# Learned estimates of DFT results

Task: estimate the ML-r2SCAN+rVV10 result for rhombohedral Cs₂BeGeCl₆ (space group R3m, rhombohedral).
Answer: hole effective mass 1.49 m0

Task: estimate the ML-r2SCAN+U+rVV10 result for Rb2SiCl4F2 (space group C2/m).
Answer: hole effective mass 2.44 m0

Q: What does ML-r2SCAN+rVV10 give for Cs8Pa4ReI20Cl3 (space group R-3m)?
A: The hole effective mass is 16.9 m0.

Task: estimate the ML-r2SCAN+rVV10 result for cubic Rb₁₁OsBr₉Cl₆ (space group Fm3̄m, cubic).
Answer: hole effective mass 18.4 m0

Q: What does ML-DFT-r2SCAN give for triclinic LaBP₂ (space group P1̄, triclinic)?
A: The hole effective mass is 0.78 m0.

Task: estimate the ML-DFT-r2SCAN result for hexagonal GdZn₃As₃ (space group P6₃/mmc, hexagonal).
Answer: hole effective mass 0.36 m0

Task: estimate the ML-DFT-r2SCAN result for rhombohedral Ra₂AcSbO₆ (space group R3̄, rhombohedral).
Answer: hole effective mass 2.95 m0

Q: What does ML-r2SCAN+U give for hexagonal MnCo₆Cu₂F₁₈ (space group P6₃/mmc, hexagonal)?
A: The hole effective mass is 20.2 m0.

Q: What does ML-DFT-r2SCAN give for Mg19C3N7S2I (space group P63/mmc)?
A: The hole effective mass is 2.87 m0.

Task: estimate the ML-r2SCAN+rVV10 result for C2H8Br3NSn (space group Pna21).
Answer: hole effective mass 1.57 m0

Q: What does ML-DFT-r2SCAN give for Y2Ag5H3Se3S4 (space group Fmm2)?
A: The hole effective mass is 1.07 m0.

Task: estimate the ML-r2SCAN+rVV10 result for orthorhombic C₂₀H₃₀Br₂Th (space group Fmm2, orthorhombic).
Answer: hole effective mass 6.0 m0

Task: estimate the ML-r2SCAN+rVV10 result for orthorhombic BeBrCl (space group Cmc2₁, orthorhombic).
Answer: hole effective mass 2.93 m0

Q: What does ML-DFT-r2SCAN give for tetragonal BaB₂C₂ (space group I4/mcm, tetragonal)?
A: The hole effective mass is 0.60 m0.

Task: estimate the ML-r2SCAN+rVV10 result for tetragonal Na₂PtBr₄ (space group I4/mmm, tetragonal).
Answer: hole effective mass 3.4 m0

Task: estimate the ML-r2SCAN+rVV10 result for triclinic Na₁₅Nd₁₂Bi₇O₃₆ (space group P1, triclinic).
Answer: hole effective mass 2.11 m0

Q: What does ML-DFT-r2SCAN give for triclinic C₁₃H₁₀O₅ (space group P1̄, triclinic)?
A: The hole effective mass is 8.0 m0.

Task: estimate the ML-DFT-r2SCAN result for tetragonal Cu₂MnSiTe₄ (space group I4̄2m, tetragonal).
Answer: hole effective mass 0.66 m0

Task: estimate the ML-r2SCAN+rVV10, without spin-orbit coupling, averaged at 300 K, over all directions result for orthorhombic KY₂CuS₄ (space group Cmcm, orthorhombic).
Answer: average effective mass of holes 1.02 m0

Q: What does ML-r2SCAN+rVV10 give for monoclinic Mg₃Cd₃In₈Te₁₈ (space group C2, monoclinic)?
A: The hole effective mass is 0.79 m0.

Task: estimate the ML-DFT-r2SCAN result for trigonal RbK₂AlV₂O₈ (space group P3̄m1, trigonal).
Answer: hole effective mass 2.95 m0

Q: What does ML-DFT-HSE06 give for monoclinic U₄GeAuO₁₂ (space group P2₁/c, monoclinic)?
A: The hole effective mass is 11.9 m0.

Q: What does ML-r2SCAN+rVV10 give for La2BiTaO7 (space group Cmcm)?
A: The hole effective mass is 1.65 m0.

Task: estimate the ML-r2SCAN+rVV10 result for rhombohedral RbPa₃O₈ (space group R3̄m, rhombohedral).
Answer: hole effective mass 2.08 m0